Estimated by a model fitted to DFT

- cubic MgPd (110) on top of orthorhombic MgSiN2 (010): ML-r²SCAN+rVV10 (remark: this method failed a lab check: work of separation) work per unit area to separate the interface into two free surfaces 1.56 J/m2
- cubic Ca (100) on top of orthorhombic VB (001): ML-r²SCAN+rVV10 work per unit area to separate the interface into two free surfaces 2.32 J/m2